Estimated by a model fitted to DFT

| compound | method | remark | work of separation (WoS) [J/m^2] |
|---|---|---|---|
| indium (110)/Ti3AlN (100) | estimated r2SCAN+rVV10 | - | 1.95 |
| Cmc21 MoP2(111) on P63/mmc Nd(0001) | estimated r2SCAN+rVV10 | - | 2.92 |
| strontium orthovanadate (0001)/RuAl2 (101) | estimated r2SCAN+rVV10 | - | 0.73 |
| titanium aluminum carbide 312 (0001)/YGe (001) | estimated r2SCAN+rVV10 | - | 2.62 |
| cubic tantalum nitride (100)/GST124 (0001) | estimated r2SCAN+rVV10 | this method failed a lab check: work of separation | 0.86 |
| Cu2SiS3 (010)/germanium monosulfide (001) | estimated r2SCAN+rVV10 | - | 0.53 |
| P-6m2 WC(11-20) on R-3 Y6WO12(10-11) | estimated r2SCAN+rVV10 | this method failed a lab check: work of separation | 2.68 |
| dysprosium (10-10)/barium stannate (110) | estimated r2SCAN+rVV10 | this method failed a lab check: work of separation | 3.53 |